{"formula": "calcium bisulfide (Ca(SH)2)", "sg": "Pnnm, No. 58", "case": "(010) face", "xc": "ML-r2SCAN", "surface energy [J/m²]": 0.23}
{"formula": "LuRe2Cu3 intermetallic", "sg": "P6/mmm, No. 191", "case": "(11-22) face", "xc": "ML-r²SCAN+rVV10", "surface energy [J/m²]": 2.35}
{"formula": "RbYMnWO6", "sg": "P2_1, No. 4", "xc": "ML-HSE06", "high-frequency dielectric constant ε_∞": 3.74}
{"formula": "NpUAgWO9", "sg": "P-1, No. 2", "xc": "ML-r2SCAN", "high-frequency dielectric constant ε_∞ (r2SCAN)": 4.99}